Learned estimates of DFT results for real and hypothetical materials (not calculations):

ML-r2SCAN+U run on RaMnS2O8 in No. 148, evaluated at temperature T = 300 K finished: lattice thermal diffusivity = 0.92 mm²/s
ML-r2SCAN meta-GGA run on CrNdN3 in No. 62, evaluated at temperature T = 300 K finished: lattice thermal diffusivity = 2.32 mm²/s
ML-r2SCAN meta-GGA run on Tm3Ta2BeAl3O15 in P-1, at 300 K finished: lattice thermal diffusivity = 2.03 mm²/s
ML-r2SCAN+rVV10 run on ZrPbRb2S4 in No. 15, evaluated at temperature T = 300 K finished: lattice thermal diffusivity = 0.62 mm²/s
ML-r2SCAN+U run on CuMnO3H in No. 36, evaluated at temperature T = 300 K finished: lattice thermal diffusivity = 4.7 mm²/s
ML-r2SCAN+rVV10 run on ReRb2I6 in No. 14, evaluated at temperature T = 300 K finished: lattice thermal diffusivity = 0.280 mm²/s
ML-r2SCAN meta-GGA run on HgNa2SeTeS3 in No. 8, evaluated at temperature T = 300 K finished: lattice thermal diffusivity = 0.374 mm²/s
ML-r2SCAN meta-GGA run on C4O2SCl4 in C2/c, at 300 K finished: lattice thermal diffusivity = 0.67 mm²/s
ML-r2SCAN+rVV10 run on AuZn2SbO6 in No. 12, evaluated at temperature T = 300 K finished: lattice thermal diffusivity = 3.30 mm²/s
ML-r2SCAN+U run on V2NiO6 in No. 12, evaluated at temperature T = 300 K finished: lattice thermal diffusivity = 1.94 mm²/s
ML-r2SCAN meta-GGA run on CdV4SrO12 in No. 45, evaluated at temperature T = 300 K finished: lattice thermal diffusivity = 0.57 mm²/s
ML-r2SCAN meta-GGA run on ScInO3 in No. 62, evaluated at temperature T = 300 K finished: lattice thermal diffusivity = 1.22 mm²/s